Neural-network predictions (not first-principles results).

cubic nickel monoaluminide (111) on orthorhombic CsCuO (110) by ML-r2SCAN+rVV10 with HSE06 band edges (remark: this method failed a lab check) => barrier height Φ_Bn 1.2 eV
Y3Ge5/AlGaN2 (000-1) metal-semiconductor junction by ML-r2SCAN with HSE06 band edges (remark: this method failed a lab check) => barrier height Φ_Bn 1.8 eV
monoclinic MgBiCsTe3 (space group P21/m, monoclinic) by ML-r2SCAN+rVV10 => average electron effective mass 0.3 m₀
amorphous silicon aluminum strontium oxynitride (Al/(Si+Al+Sr) = 0.18, Sr/(Si+Al+Sr) = 0.13, N/(N+O) = 0.33) by ML-r2SCAN (remark: a learned potential made the glass) => predicted band gap E_g including band-tail states 3.6 eV
monoclinic AlBiSe3 (space group P21/m, monoclinic) by ML-r2SCAN+rVV10 => average electron effective mass 0.4 m₀
tetragonal manganese dioxide (110) on an orthorhombic Sr3P4 (010) substrate by ML-r2SCAN+rVV10 (remark: this method failed a lab check) => ideal work of separation (W_sep) 2.0 J/m^2
tetragonal CdNi4Sc2Ge3 (space group P-4m2, tetragonal) by ML-r2SCAN => predicted VBM–CBM gap 0.0 eV
molybdenum (110) contact to 1L tungsten disulfide by ML-r2SCAN+rVV10 => work of separation without relaxation 1.6 J/m^2
amorphous Zn80In14Si6 oxide by ML-r2SCAN (remark: a learned potential made the glass) => low-frequency dielectric constant 12
Nb (space group Im-3m), dilute Pd solute by ML-r2SCAN => solution energy referenced to the solute's elemental chemical potential -0.9 eV
tetragonal ZnAlMg5Ca2N (space group P4/mbm, tetragonal) by ML-r2SCAN => bare plasma frequency ω_pl 3.9 eV
tetragonal SbGe (space group I4mm, tetragonal), pair of Ge_Sb and Sb_Ge antisite defects, charge: 0 by ML-r2SCAN => swap energy ΔE_swap for two nearby atoms 0.6 eV
tetragonal ReAl2Si(1 2 0) surface (space group P42/n, tetragonal) by ML-r2SCAN => work function Φ 4.4 eV
Ga0.25In0.75P–In0.0625Al0.875Ga0.0625As heterointerface, (001) orientation, at the in-plane lattice constant of Si0.125Ge0.875 by ML-HSE06 + SOC (remark: this method failed a lab check) => ΔE_v (first layer relative to the second layer) 0.1 eV
trigonal Y3N2(01-12) surface (space group P-3m1, trigonal) by ML-r2SCAN => surface energy γ 1.1 J/m^2
Pmc21 AlInN2(100) [wurtzite (11-20)] on P63/mmc BN(0001) by ML-r2SCAN+rVV10 (remark: this method failed a lab check) => ideal work of separation (W_sep) 0.4 J/m^2